Output of a DFT surrogate for known or invented materials (not first-principles results).

ML-r2SCAN gives orthorhombic Al4In4Mg3 in #71 a bulk resistivity × electron mean free path of 12.2 ×10⁻¹⁶ Ω m².